{"formula": "melt-quenched amorphous W0.08Si0.1Sb0.16Se0.66", "xc": "ML-r2SCAN with HSE06's shift", "remark": "a learned potential made the glass; this method failed a lab check", "estimated E_Tauc [eV]": 1.51}
{"formula": "orthorhombic rhodium monosilicide", "sg": "Pnma, No. 62", "case": "neutral vacancy on the Si sublattice, under silicon-rich conditions", "xc": "ML-r2SCAN", "defect formation enthalpy ΔHf [eV]": 2.67}